# Surrogate-model predictions (not first-principles results)

With ML-r²SCAN, we obtain for a neutral germanium vacancy in hafnium germanate (HfGeO4) (P1) (Ge-rich) a defect formation energy of 9.54 eV.
Calculations on a neutral calcium vacancy in CaCo2P2 (I4/mmm) (Ca-rich) with ML-r²SCAN yield a defect formation energy of 2.84 eV.